Machine-learning estimates, not calculations

Task: estimate the estimated r²SCAN+rVV10 result for hexagonal V2GaC(0001) deposited on orthorhombic ZnCl2(100) (remark: this method failed a lab check: work of separation).
Answer: interfacial work of separation 2.05 J/m2

Task: estimate the estimated r²SCAN+rVV10 result for cubic ZrC(100) deposited on monoclinic HfTe3(001).
Answer: interfacial work of separation 0.71 J/m2